ML estimates.

formula & method & remark & work of separation W$_{sep}$ [J/m2] \\
\hline
film of cubic lithium bromide (100) on cubic Co$_2$FeGa(111) & ML-r2SCAN+rVV10 & this method failed a lab check & 0.88 \\